Estimates, from a fitted model

# ML-estimated Debye temperature [K]; ML-estimated highest Raman-active frequency [cm⁻¹]; ML-estimated formation enthalpy [eV/atom]
AlCo3: 418, 333, -0.25
SiO1.95N0.05: 596, 1225, -3.08
SrAl13: 401, 345, -0.10
InSn5: 158, 125, -0.04
K2NaVO4: 335, 868, -2.34
Pb0.07Sn0.9Se0.1Te0.93: 192, 77.9, -0.32
AuCuMnPdPt [Fm-3m]: 242, 231, -0.25
NaTe2Bi0.75Sb0.25: 169, 157, -0.51